Surrogate-model predictions for known or invented materials

Formula & Functional & Interface energy [J/m²] \\
\hline
Ti₂AlN/diamond(100) stack & ML-r²SCAN & 1.3 \\
TaNi2Ga on BeTe(110) & ML-r²SCAN & 1.0 \\
Ta₂Co/ZnTe(110) stack & ML-r²SCAN & 1.2 \\
TiNiGa/Si(100) stack & ML-r²SCAN & 0.6 \\
TaRh₃/Si(111) stack, with Zr segregated at the interface & ML-r²SCAN & -0.8 \\
Ta2C on β-Ga2O3(001) & ML-r²SCAN & -0.1 \\
V₃Pd/4H-SiC(0001) stack & ML-r²SCAN & 1.4 \\
Zr₅Si₃/AlP(001) stack & ML-r²SCAN & 0.5 \\